Values estimated by a neural network for possibly hypothetical materials (not calculations)

Crystal & Space group & System & Functional & Remark & Result \\
\hline
Cd3 Na4 P4 Zn1 & C2/m & Na_Zn defect & ML-HSE06 & further charges may be stable & transition level above valence band (+1/0) 0.03 eV \\
As2 Ni1 Pd1 Sr1(1 0 7) surface & I4/mmm & - & ML-r²SCAN & - & work function 3.73 eV \\
In1 Li6 N3 & Pnma & - & ML-r²SCAN & - & mean electron effective mass 0.31 m_e \\
In0.625Al0.375As/MgS on GaP(001) & - & - & ML-HSE06 + spin-orbit coupling & this method failed a lab check & electron barrier from the first layer into the second 0.54 eV \\
trigonal CaMg2N2(0001)/hexagonal MoSe2(0001) & - & - & ML-r2SCAN+rVV10 & this method failed a lab check & work of separation 0.56 J/m² \\
Ag1 Al5 Cu2 Mn2 Zn2 & Pmmn & - & ML-r²SCAN & - & predicted band gap 0.00 eV \\
PdCu2Au9 & P4/mmm & (103) surface & ML-r²SCAN & - & work function 5.04 eV \\
Be1 Po2 Zn1 & I-42d & temperature: 300 & ML-r²SCAN & - & mean lattice thermal conductivity with one isotope of each element at 300 K by the Boltzmann equation in r2SCAN 11.2 W/(m K) \\
Cd4 Sc5 & Amm2 & - & ML-r²SCAN & - & shear modulus 31.6 GPa \\
TiN(001) on Al2O3(11−20) (corundum structure) & - & - & ML-r2SCAN+rVV10 with HSE06 band edges & - & electron barrier 2.53 eV \\
Ru2 Si1 Sn1 Sr2 & P4mm & - & ML-r²SCAN & - & shear modulus 30.7 GPa \\
Gd2 Na1 Te3 & C2/m & - & ML-r²SCAN & without LO-TO splitting & highest zone-center phonon frequency 160 cm-1 \\
Ge7 Si15 & Pc & 300 K & ML-r²SCAN & - & isotopically pure lattice thermal conductivity 35 W/(m K) \\
Ni4 P2 Zr1 & P4_2/mnm & - & ML-r²SCAN & - & mean linear thermal expansion at 300 K 10.5 ppm/K \\
Cu2 Fe2 Ge15 Si15 Sn30 & P1 & - & ML-r²SCAN & - & shear modulus 35.5 GPa \\
hexagonal Zr(0001)/cubic KCl(100) stack & - & - & ML-r2SCAN+rVV10 with HSE06 band edges & this method failed a lab check & electron barrier 1.14 eV \\